Estimated by a model fitted to DFT

crystal; space group; case; functional; migration barrier [eV]
cubic MgO (magnesium oxide); Fm-3m, No. 225; interstitial N (N_i) diffusion, rock-salt, -3 charge state; ML-DFT-HSE06; 2.09